# Predictions of a model fitted to DFT for possibly hypothetical materials (not calculations)

formula; symmetry; system; functional; remark; electron affinity [eV]
monoclinic CdGe6Te7 (010); Cm, monoclinic; from the bulk band edges; ML-r2SCAN+rVV10; -; 4.07
Rb3Ba6Zr2GeS13; P41; (110) surface, from the bulk band edges; ML-r2SCAN+rVV10; -; 2.26
Ga2S3; Cc; (110) surface, from the bulk band edges; ML-HSE; -; 3.70
rhombohedral SnB2O4 (21-34); R-3, rhombohedral; from the bulk band edges; ML-r²SCAN; -; 2.53
triclinic YSe2Cl4 (010); P-1, triclinic; from the bulk band edges; ML-HSE; -; 5.20
monoclinic KVN2Te7 (100); C2, monoclinic; from the bulk band edges; ML-HSE; -; 4.06
triclinic Y2Zn(SO4)2(TeO3)2 (001); P-1, triclinic; from the bulk band edges; ML-HSE; -; 2.16
orthorhombic Dy2SnTeO8 (010); Cmmm, orthorhombic; from the bulk band edges; ML-HSE; 4f levels left out; 4.94
tetragonal Bi2NO6 (110); P42/mnm, tetragonal; from the bulk band edges; ML-HSE; -; 6.11
orthorhombic MgZnO2 (100); Pnma, orthorhombic; from the bulk band edges; ML-HSE; -; 3.00
SrAl2Te4; Fddd; (103) surface, from the bulk band edges; ML-r²SCAN; -; 3.47
tetragonal BaAgSeF (102); P4/nmm, tetragonal; from the bulk band edges; ML-HSE; -; 2.27
HgMg3S4; I-42m; (101) surface, from the bulk band edges; ML-r2SCAN+rVV10; -; 4.11
monoclinic Y2AlN3 (010); C2/c, monoclinic; from the bulk band edges; ML-r²SCAN; -; 0.35
triclinic C16H12Cl3NO3 (10-1); P-1, triclinic; from the bulk band edges; ML-r²SCAN; -; 3.29
tetragonal Sr3Lu2O6 (001); I4/mmm, tetragonal; from the bulk band edges; ML-r²SCAN; -; 1.45